Surrogate-model predictions

1. SiC [P63mc], substitutional Fe on the C sublattice diffusing with a C vacancy in charge state 0, 4H: ML-r2SCAN migration energy 4.73 eV
2. La2O3, Ni in interstitial configuration carrying total charge +1, hexagonal: surrogate HSE06 migration energy 0.65 eV
3. ZrSiO4 [I41/amd], In migration by the interstitial mechanism, zircon-type, charge +3: ML-estimated HSE06 energy barrier for diffusion (excluding formation) 0.41 eV
4. Y3Al5O12 [Ia-3d], S interstitial in charge state -2, garnet: surrogate r2SCAN migration barrier 1.14 eV
5. CaF2 [Fm-3m], Zr_int in the +4 charge state, fluorite-type: ML-estimated HSE06 kinetic barrier to long-range diffusion 3.09 eV
6. zinc-blende CdTe, Hf on interstitial sites in charge state +1: estimated r2SCAN kinetic barrier to long-range diffusion 1 eV
7. Al2O3 [R-3c], Nb migration by the interstitial mechanism, corundum, charge +2: ML-predicted r2SCAN hopping barrier for long-range diffusion 3.1 eV
8. polar orthorhombic HfO2, N on interstitial sites in the +1 charge state: surrogate HSE06 migration enthalpy 1.47 eV
9. ZnTe [F-43m], interstitial F atom carrying total charge +1, zinc-blende: ML-r2SCAN rate-limiting migration barrier 0.77 eV
10. crystalline InGaZnO4, with Ga and Zn ordered in rows, Ti_i, q = +2: ML-predicted r2SCAN hopping barrier for long-range diffusion 1.21 eV
11. rutile TiO2, diffusing Br interstitials with charge +3: estimated HSE06 migration barrier 1.18 eV
12. GaP, vacancy-mediated Hf_Ga (V_Ga partner), q = -2, zinc-blende: ML-predicted HSE06 migration barrier 2.15 eV
13. TiC [Fm-3m], Ag_C with a neighbouring V_C, rock-salt: ML-estimated r2SCAN activation energy for migration 5.25 eV
14. tetragonal ZrO2, Cr(i)^0: surrogate HSE06 activation energy for migration 1.84 eV